# Approximate values from a learned model

GaSb(100) [F-43m]/MnP(10-11) [P6₃/mmc] by ML-r2SCAN+rVV10 (remark: this method failed a lab check) → interface separation energy 1.6 J/m^2
SrCaSi(001) [Pnma]/BaSnF₆(01-12) [R-3], fit 4 by ML-r2SCAN+rVV10 (remark: this method failed a lab check) → interface separation energy 1.8 J/m^2
GeSb₂Te₄(0001) [R-3m]/Ag₃PS₄(110) [Pmn2₁] by ML-r2SCAN+rVV10 (remark: this method failed a lab check) → interface separation energy 0.3 J/m^2
SmRh(100) [Pm-3m]/Bi₂Ir₂O₇(110) [Fd-3m] by ML-r2SCAN+rVV10 (remark: this method failed a lab check) → interface separation energy 4.5 J/m^2